Surrogate-model predictions for real and hypothetical materials (not calculations)

Calculations on Hf vacancy in Zn2GeHfP4 [I-4] (in the growth that favours it most) with ML-r²SCAN with HSE06 band edges (remark: further charges may be stable) yield an E_form at the VBM (q = +1) of 2.20 eV. Calculations on a Li interstitial (Liᵢ) in Mg₂Sn₂As₃P [C2] (Δμ at the growth limit of lowest defect ΔH_f) with ML-r²SCAN+rVV10 with HSE06 band edges (remark: further charges may be stable) yield an E_form at the VBM (q = +1) of -0.21 eV.